ordered HoGa0.5Al0.5O3 [No. 12] by ML-r²SCAN shifted to the HSE06 gap → refractive index n in the crystallographic c direction at λ = 589 nm 1.96
AgP2Se6Y [No. 163] by ML-r²SCAN+rVV10 shifted to the HSE06 gap → refractive index n in the crystallographic c direction at λ = 589 nm 2.65
As2Ba4O13P2Pt [No. 157] by ML-r²SCAN shifted to the HSE06 gap → refractive index n in the crystallographic c direction at λ = 589 nm 1.84
lanthanum iron aluminum telluride (La3FeAlTe7) [No. 173] by ML-r²SCAN shifted to the HSE06 gap → refractive index n in the crystallographic c direction at λ = 589 nm 3.17
gallium oxyhydroxide [No. 62] by ML-r²SCAN shifted to the HSE06 gap → refractive index n in the crystallographic c direction at λ = 589 nm 1.81
Br2Ca2H3ISc [No. 49] by ML-r²SCAN shifted to the HSE06 gap → refractive index n in the crystallographic c direction at λ = 589 nm 2.02
ClLa6N3Se2Te2 [No. 26] by ML-r²SCAN shifted to the HSE06 gap → refractive index n in the crystallographic c direction at λ = 589 nm 2.93
rubidium iron telluride (Rb3Fe2Te4) [No. 62] by ML-r²SCAN+rVV10 shifted to the HSE06 gap → refractive index n in the crystallographic c direction at λ = 589 nm 2.73
BrClInRb [No. 190] by ML-r²SCAN+rVV10 shifted to the HSE06 gap → refractive index n in the crystallographic c direction at λ = 589 nm 2.07
Mn4BiTe2Br [I4/mmm] by ML-r²SCAN shifted to the HSE06 gap with spin–orbit coupling → refractive index n in the crystallographic c direction at λ = 589 nm 3.58
C14H10O8 [No. 15] by ML-r²SCAN shifted to the HSE06 gap → refractive index n in the crystallographic c direction at λ = 589 nm 1.88
CdCuBr4 [C2221] by ML-r²SCAN+U+rVV10 shifted to the HSE06 gap → refractive index n in the crystallographic c direction at λ = 589 nm 2.21
calcium nickel oxide (CaNi2O6) [No. 162] by ML-r²SCAN shifted to the HSE06 gap → refractive index n in the crystallographic c direction at λ = 589 nm 2.74
YBrClF [R3m] by ML-r²SCAN+rVV10 shifted to the HSE06 gap → refractive index n in the crystallographic c direction at λ = 589 nm 1.78
Cu2GaAlTe4 [I-4] by ML-r²SCAN+rVV10 shifted to the HSE06 gap → refractive index n in the crystallographic c direction at λ = 589 nm 3.63
Bi12MnO20 [C2] by ML-r²SCAN+U shifted to the HSE06 gap → refractive index n in the crystallographic c direction at λ = 589 nm 2.40
BaBr8Cs2Cu2Pb [No. 5] by ML-r²SCAN+rVV10 shifted to the HSE06 gap → refractive index n in the crystallographic c direction at λ = 589 nm 2.00
AlNa2PSe4 [No. 121] by ML-r²SCAN+rVV10 shifted to the HSE06 gap → refractive index n in the crystallographic c direction at λ = 589 nm 2.54
Cl8Ge3Rb2 [No. 12] by ML-r²SCAN shifted to the HSE06 gap with spin–orbit coupling → refractive index n in the crystallographic c direction at λ = 589 nm 1.94
Rb6PbBr8 [R-3] by ML-r²SCAN+rVV10 shifted to the HSE06 gap → refractive index n in the crystallographic c direction at λ = 589 nm 1.79
cesium gold carbide (CsAuC2) [No. 123] by ML-r²SCAN shifted to the HSE06 gap → refractive index n in the crystallographic c direction at λ = 589 nm 2.60
ordered AgGa0.5Al0.5Te2 [No. 82] by ML-r²SCAN+rVV10 shifted to the HSE06 gap → refractive index n in the crystallographic c direction at λ = 589 nm 3.40
barium yttrium copper telluride (BaYCuTe3) [No. 63] by ML-r²SCAN+rVV10 shifted to the HSE06 gap → refractive index n in the crystallographic c direction at λ = 589 nm 3.26
Ba4H4ICl3 [P4mm] by ML-r²SCAN+rVV10 shifted to the HSE06 gap → refractive index n in the crystallographic c direction at λ = 589 nm 1.93